1. AlZnPdSc (#216): ML-r2SCAN meta-GGA elastic tensor component C44 67 GPa
2. FeNa6Se4 (#186): ML-r²SCAN shifted to the HSE06 gap direct absorption edge (α = 1 μm⁻¹) 2.5 eV